crystal  space group  system  theory  remark  result
monoclinic ZnSnAsP  Cm, No. 8  temperature: 300  ML-r2SCAN+rVV10  -  direction-averaged phonon thermal conductivity of the isotopically pure crystal at 300 K from the Boltzmann transport equation with r2SCAN 25 W m-1 K-1
orthorhombic Sr2ZrSe4  Pnnm, No. 58  -  ML-r²SCAN  -  direction-averaged phonon thermal conductivity of the isotopically pure crystal at 300 K from the Boltzmann transport equation with r2SCAN 1.5 W m-1 K-1
CuTe homobilayer  -  -  ML-r2SCAN+rVV10  this method failed a lab check  energy per unit area required to separate the layers 0.34 J/m²
amorphous (SiO2)0.777(B2O3)0.143(ZrO2)0.08  -  -  ML-r2SCAN with HSE06's shift  a learned potential made the glass; this method failed a lab check  estimated band gap energy by the Tauc method 6.4 eV
In dissolved in Co (hcp) at 900 K  -  -  ML-r²SCAN  -  segregation free energy at grain boundaries (ΔF_seg) -0.6 eV
triclinic Cs7NbGePb3Se6S5  P-1, No. 2  -  ML-r2SCAN+rVV10  -  electron effective mass m* 2.6 m_0
orthorhombic Au2SiSeS2  Imm2, No. 44  vacancy on the Au sublattice, at the allowed chemical potentials that minimize its formation energy  ML-r2SCAN with HSE06 band edges  further charges may be stable  ΔH_f (E_F = E_VBM + E_g/2) 0.1 eV
BaZnOS  Cmcm  -  ML-r²SCAN  -  total (electronic + ionic) dielectric constant 17
trigonal Ba2LiGdTe2Se3  P-31m, No. 162  -  ML-r²SCAN  -  modulus of rigidity 15 GPa
amorphous Hf61B28Ti11 oxide  -  -  ML-r²SCAN  a learned potential made the glass  static relative permittivity 15
CsAgCuNbTe4  Pm  Cu vacancy, in the growth that favours it most  ML-r2SCAN+rVV10 with HSE06 band edges  further charges may be stable  ΔH_f (E_F = E_VBM + E_g/2) 0.4 eV
Sc2MoO5  Pnnm  -  ML-HSE  -  estimated VBM–CBM gap 1.6 eV